Estimates for ideal, clean interfaces

Q: What does estimated r2SCAN+rVV10 give for Pd (111) with a ZrW2 (111) overlayer?
A: The work per unit area to separate the interface into two free surfaces is 5.56 J/m^2.

Task: estimate the estimated r2SCAN+rVV10 result for GaO2H (100) with a GdGaO3 (100) overlayer.
Answer: work per unit area to separate the interface into two free surfaces 1.4 J/m^2

Task: estimate the estimated r2SCAN+rVV10 result for SrZn2As2 (10-11) with a TiO (201) overlayer (remark: this method failed a lab check: work of separation).
Answer: work per unit area to separate the interface into two free surfaces 1.69 J/m^2

Task: estimate the estimated r2SCAN+rVV10 result for TiSi2 (001) (Fddd) with a Zr3O (0001) overlayer.
Answer: work per unit area to separate the interface into two free surfaces 4.03 J/m^2